BaSr₂₄Hf₄Zr₂BeO₃₈ (C2/m)
functional: ML-r2SCAN
shear modulus: 57 GPa

Li₂SrO₂ (P-3m1)
functional: ML-r²SCAN+rVV10
shear modulus: 59 GPa

GaSb2Te4 (Cm)
functional: ML-r2SCAN
shear modulus: 10 GPa

La₂Ti₆Nb₂Si₃Pb₄C₄ (C2/c)
functional: ML-r2SCAN
shear modulus: 60 GPa

Al₃GaCu₁₂O₄ (Amm2)
functional: ML-PBEsol
shear modulus: 44 GPa

MoIr₃PbO₈ (P2/m)
functional: ML-r²SCAN+U
shear modulus: 58 GPa

ZnPtHg (Ama2)
functional: ML-r²SCAN+rVV10
shear modulus: 33 GPa

Be₂SSe (Cmmm)
functional: ML-r²SCAN+rVV10
shear modulus: 52 GPa

Ba₂Ni₆As₅ (I4/mmm)
functional: ML-r2SCAN
shear modulus: 28 GPa

Ni5Ir4 (I4/mmm)
functional: ML-r2SCAN
shear modulus: 132 GPa

Gd₃ReO₈ (P2₁/c)
functional: ML-r2SCAN
shear modulus: 62 GPa

ZrGeSeO₆ (P312)
functional: ML-r²SCAN+rVV10
shear modulus: 91 GPa